BeAlAsS [P63mc], (10-10) surface | ML-DFT-r2SCAN | surface energy σ: 0.67 J/m^2
GaF3 (gallium fluoride) [C2/m] | ML-r2SCAN, averaged at 300 K, over all directions | mean hole effective mass m_h*: 10.1 m_0
Rb8Mn9Cd3S16 [R3m], (01-15) facet, from the bulk band edges | ML-DFT-HSE06 | ionisation energy: 4.73 eV
Al2Bi14Se3S21 [C2/c], at 300 K | ML-DFT-r2SCAN | κ_L (isotopically pure): 0.66 W/m-K
Rb2NaAu7 [Cmmm] | ML-DFT-r2SCAN | Drude plasma energy ħΩ_p: 3.80 eV
Mg2BrCl3 [R-3m], Li substitutional on Mg (LiMg) | ML-r2SCAN+rVV10 with HSE06 band edges (remark: further charges may be stable) | (-1/0) defect level above the top of the valence band: 1.56 eV
TiCu3Zn [Pnma], (012) facet | ML-DFT (LDA) | electron work function: 4.65 eV
amorphous Al64Ta36 oxide | ML-DFT-HSE06 (remark: a learned potential made the glass) | predicted E_g (with band tails): 4.98 eV
Ba5YTe6 [C2/m], (10-1) surface | ML-r2SCAN+rVV10 | electron work function: 2.27 eV
Zr5TiO12 [Pc] | ML-DFT-HSE06 | predicted bandgap: 4.75 eV
Al2NiCoO6 [P2_1/c] | ML-r2SCAN+U and HSE06 | static dielectric constant: 13.2
2L-KF(H2O)2 | ML-r2SCAN+rVV10 (remark: this method failed a lab check) | ideal work of separation: 0.563 J/m^2